Surrogate-model predictions

4H-carborundum (P6$_3$mc, no. 186), Co at an interstitial site adjacent to Be at an interstitial site
functional: surrogate DFT-HSE06
remark: shallow levels aren't counted
ε(3+/+) − E$_v$: 1.21 eV